According to ML-r2SCAN, GaNb3Si (Pmc21, orthorhombic) has an estimated bandgap energy of 0.00 eV.
At the ML-r2SCAN+rVV10 level, Zr5As2S4 (C2/m) shows an estimated bandgap energy of 0.00 eV.
At the ML-r2SCAN level, Mo2BaSi2C(001) surface (P4/mmm, tetragonal) shows a surface energy σ of 0.83 J m-2.
According to ML-r2SCAN, PdMn3(110) surface (Pm-3m, cubic) has a work function Φ of 3.99 eV.
According to ML-r2SCAN+rVV10, Cd3Ca2O5 (Cmc21, orthorhombic) has a compression modulus of 106 GPa.
According to ML-r2SCAN, quasi-harmonic to first order, Gd2Sn2O7 (R3) has a r²SCAN orientation-averaged coefficient of linear thermal expansion at room temperature of 6.5 ppm/°C.
According to ML-r2SCAN, a-HfO2 with an AuMo overlayer, with 2 O/nm² at the interface (remark: a learned potential made the glass) has an unrelaxed interfacial separation energy per unit area of 2.12 J m-2.
At the ML-HSE06 level, AuLaOTe(010) surface (Cmme, orthorhombic) (from the bulk band edges) shows an ionization potential (IP) of 5.35 eV.
At the ML-r2SCAN+rVV10 level, GaNbScC(10-10) surface (P-6m2, hexagonal) shows a work function Φ of 3.65 eV.
At the ML-r2SCAN level, Cu2Ni4Si7(111) surface (Fmmm, orthorhombic) shows a surface energy σ of 1.37 J m-2.
According to ML-r2SCAN, Ir and Ru on each other's sites in Ir2RuGe (Fm-3m) (charge: 0) has a ΔE for site exchange of a nearby atom pair of -0.28 eV.
According to ML-PBEsol, TlLaSc2Te4 (P4/mmm) has a shear modulus of elasticity of 24.6 GPa.